Neural-network predictions for possibly hypothetical materials (not calculations).

Task: estimate the ML-r²SCAN on a learned potential's paths result for niobium vacancy (v_Nb) diffusion in Nb3Pb in Pm-3n (path: the easiest).
Answer: migration energy 0.69 eV

Task: estimate the ML-HSE06 on a learned potential's paths result for barium hopping between interstitial positions in Ba3InP3 in Pnma (ion charge: 3, path: the easiest).
Answer: migration energy 0.58 eV

Task: estimate the ML-r²SCAN on a learned potential's paths result for copper hopping between interstitial positions in ScCu2Ge2 in I4/mmm (path: the easiest).
Answer: migration energy 0.26 eV

Task: estimate the ML-HSE06 on a learned potential's paths result for oxygen vacancy (v_O) diffusion in Zn2Ge3O8 in Cmc21 (ion charge: -2, path: the easiest).
Answer: migration energy 1.10 eV

Q: What does ML-r²SCAN on a learned potential's paths give for O migration by the vacancy mechanism in Y2O3 in Fddd (charge: -2, path: the easiest)?
A: The migration energy is 0.96 eV.

Q: What does ML-r²SCAN+rVV10 on a learned potential's paths give for germanium hopping between interstitial positions in GeSi2Se6 in I-42d (ion charge: 1, path: the easiest)?
A: The migration energy is 0.70 eV.

Task: estimate the ML-r²SCAN on a learned potential's paths result for rhodium vacancy (v_Rh) diffusion in RhPtZn3Sn2 in P63/mmc (path: the easiest).
Answer: migration energy 2.00 eV

Task: estimate the ML-HSE06 on a learned potential's paths result for calcium vacancy (v_Ca) diffusion in Ca2Bi2O7 in Imma (ion charge: 2, path: the easiest).
Answer: migration energy 1.36 eV

Task: estimate the ML-r²SCAN on a learned potential's paths result for yttrium hopping between interstitial positions in Y8Sn5As in I-4 (path: the easiest).
Answer: migration energy 0.94 eV

Task: estimate the ML-r²SCAN on a learned potential's paths result for Co migration by the vacancy mechanism in CoNi2PtSi8 in P4/mmm (path: the easiest).
Answer: migration energy 2.78 eV

Task: estimate the ML-HSE06 on a learned potential's paths result for nickel hopping between interstitial positions in Ga2Ni2SeO3 in C2 (ion charge: 1, path: the easiest).
Answer: migration energy 0.55 eV

Task: estimate the ML-HSE06 on a learned potential's paths result for Sr migration by the vacancy mechanism in Sr3La(CN2)2Br5 in Cm (charge: 2, path: the easiest).
Answer: migration energy 0.95 eV

Q: What does ML-r²SCAN on a learned potential's paths give for tungsten vacancy (v_W) diffusion in W6Ga5 in P63/mmc (path: the easiest)?
A: The migration energy is 2.81 eV.

Q: What does ML-HSE06 on a learned potential's paths give for Te migration by the interstitial mechanism in Ag2TeS3 in Cc (charge: 1, path: the easiest)?
A: The migration energy is 0.39 eV.

Q: What does ML-r²SCAN on a learned potential's paths give for oxygen vacancy (v_O) diffusion in CuRuO4 in Pnc2 (path: the easiest)?
A: The migration energy is 0.80 eV.

Q: What does ML-HSE06 on a learned potential's paths give for bismuth vacancy (v_Bi) diffusion in Bi2Te3 in R-3m (ion charge: 3, path: the easiest)?
A: The migration energy is 1.38 eV.

Task: estimate the ML-HSE06 on a learned potential's paths result for yttrium vacancy (v_Y) diffusion in YAg(SO4)2 in R-3 (ion charge: 2, path: the easiest).
Answer: migration energy 2.46 eV

Q: What does ML-r²SCAN on a learned potential's paths give for Re migration by the vacancy mechanism in Re in Im-3m (path: the easiest)?
A: The migration energy is 1.46 eV.

Q: What does ML-HSE06 on a learned potential's paths give for zinc hopping between interstitial positions in Zn2CSiN4 in I-4 (ion charge: 2, path: the easiest)?
A: The migration energy is 0.36 eV.

Task: estimate the ML-r²SCAN on a learned potential's paths result for copper hopping between interstitial positions in NiCu3 in Pm-3m (path: the easiest).
Answer: migration energy 0.16 eV

Q: What does ML-r²SCAN on a learned potential's paths give for yttrium hopping between interstitial positions in Y3FeGe3 in C2/m (path: the easiest)?
A: The migration energy is 0.88 eV.

Q: What does ML-r²SCAN on a learned potential's paths give for O migration by the vacancy mechanism in Zr3O in R-3c (path: the easiest)?
A: The migration energy is 2.20 eV.

Q: What does ML-r²SCAN on a learned potential's paths give for yttrium vacancy (v_Y) diffusion in Y4Pb3O12 in P-1 (ion charge: 3, path: the easiest)?
A: The migration energy is 2.56 eV.

Task: estimate the ML-r²SCAN+rVV10 on a learned potential's paths result for rubidium vacancy (v_Rb) diffusion in Rb2MnTaS4 in Fddd (ion charge: 1, path: the easiest).
Answer: migration energy 0.49 eV